Surrogate-model predictions

compound, symmetry, case, method, remark, result
monoclinic hafnium oxide, "P21/c, no. 14", Be dopant on a Hf site neighboring a P dopant on a Hf site (Be(Hf)–P(Hf)), ML-HSE, shallow levels aren't counted, E(+1/-1) - E_VBM 1.37 eV
theta-alumina, -, Li dopant on an Al site neighboring Na at an interstitial site (Li(Al)–Na(i)), ML-estimated HSE, shallow levels aren't counted, E(+1/0) - E_VBM 0.59 eV